A machine-learned model estimated all of the following values to approximate the stated functional; they are not calculations or measurements. Some random noise has been added.

Method: surrogate r2SCAN; property: segregation energy per atom (most stable interface position minus a position inside the semiconductor); structure: the Pd_i defect at the SiGe(110) face beneath a layer of TiNi (relaxed from COD 9010010) (remark: an idealized interface); value: about -2.2 eV.
The surrogate r2SCAN segregation energy (energy change on moving the dopant from inside the semiconductor to its most stable interface site) for the Pt3In (relaxed from COD 9009698)/Si(001) interface with the Fe interstitial (remark: an idealized interface) is -1.8 eV.
The short answer is that the surrogate r2SCAN dopant segregation energy (best interface site relative to the semiconductor interior, negative if the interface is preferred) for the ZrSi2/Ge(110) interface with a single Mg atom replacing Ge (remark: an idealized interface) is -1.6 eV.
Applied to an interface between amorphous Lu2O3 and Ge(001) containing P on the Ge sublattice (remark: an idealized interface; a learned potential made the glass), surrogate r2SCAN gives the energy of segregation (dopant at the optimal interface site minus dopant in the semiconductor) as -0.2 eV.
Here the segregation energy per dopant atom for Cr at an interstitial site at the plane of contact between GdSi2 and Si(001) (remark: an idealized interface) is given by surrogate r2SCAN as -1.62 eV.
The value we adopt for the surrogate r2SCAN best-site segregation energy (interface minus semiconductor interior) of In on a host lattice site at the interface that Si(110) forms with ZrGa (relaxed from COD 1522708) (remark: an idealized interface) is -1.26 eV.
The surrogate r2SCAN functional places the best-site segregation energy for the As-on-Si substitution sitting between the amorphous ErLaO3 film and the Si(001) surface (remark: an idealized interface; a learned potential made the glass) at -0.6 eV.
Surrogate r2SCAN puts the interfacial segregation energy for the Pt_i defect at the interface that Si(111) forms with La (fcc) (remark: an idealized interface) at -3.39 eV.
Next is Ni3Ge on Si(111) with an extra Fe atom between lattice sites at the interface (remark: an idealized interface), where surrogate r2SCAN puts the segregation energy (negative when the best interface site is more stable than a site inside the semiconductor) at -1.7 eV.
The short answer is that the surrogate r2SCAN segregation energy per dopant atom for an interface between TiN and Ge(001) containing the S interstitial (remark: an idealized interface) is -4.4 eV.
